LaAl0.5In0.5O3/Sr0.5Pb0.5TiO3 on CaHfO3(001)
functional: an ML model of a dielectric-dependent hybrid + SOC
remark: this method failed a lab check
ΔEc (Sr0.5Pb0.5TiO3 relative to LaAl0.5In0.5O3): -2.7 eV

BiGaO3/LaGaO3 interface, strained to Sr0.5Pb0.5Hf0.5Sn0.5O3 (001)
functional: an ML model of a dielectric-dependent hybrid + SOC
remark: this method failed a lab check
ΔEc (LaGaO3 relative to BiGaO3): 1.5 eV

β-AlIn0.25Ga0.75O3/β-Al1.25In0.5Ga0.25O3 interface, strained to β-Al0.25Ga1.75O3 (010)
functional: an ML model of a dielectric-dependent hybrid + SOC
remark: this method failed a lab check
ΔEc (β-Al1.25In0.5Ga0.25O3 relative to β-AlIn0.25Ga0.75O3): -0.2 eV

Sr0.5Pb0.5Hf0.75Ge0.25O3/Sr0.5Pb0.5ZrO3 interface, strained to LaScO3 (001)
functional: an ML model of a dielectric-dependent hybrid + SOC
remark: this method failed a lab check
ΔEc (Sr0.5Pb0.5ZrO3 relative to Sr0.5Pb0.5Hf0.75Ge0.25O3): 0.1 eV

β-Al0.75In0.5Ga0.75O3/β-AlIn0.25Ga0.75O3 interface, strained to β-AlGaO3 (−201)
functional: an ML model of a dielectric-dependent hybrid + SOC
remark: this method failed a lab check
ΔEc (β-AlIn0.25Ga0.75O3 relative to β-Al0.75In0.5Ga0.75O3): 0.5 eV

LaAl0.5Lu0.5O3/PbSnO3 interface, strained to SrTiO3 (001)
functional: an ML model of a dielectric-dependent hybrid + SOC
remark: this method failed a lab check
ΔEc (PbSnO3 relative to LaAl0.5Lu0.5O3): -3.1 eV

K0.5Na0.5TaO3/NaNbO3 on CaTiO3(001)
functional: an ML model of a dielectric-dependent hybrid + SOC
remark: this method failed a lab check
ΔEc (NaNbO3 relative to K0.5Na0.5TaO3): -0.5 eV

K0.5Na0.5Nb0.5Sb0.5O3/CaSnO3 interface, strained to Ba0.5Ca0.5TiO3 (001)
functional: an ML model of a dielectric-dependent hybrid + SOC
remark: this method failed a lab check
ΔEc (CaSnO3 relative to K0.5Na0.5Nb0.5Sb0.5O3): 0.0 eV